Machine-learning estimates, not calculations

Crystal & Theory & Remark & Work per unit area to separate the interface into two free surfaces [J m⁻²] \\
\hline
TiC(100) (Fm3̄m)/TcP₃(100) (Pnma) junction & ML-estimated r2SCAN+rVV10 & this method failed a lab check: work of separation & 1.73 \\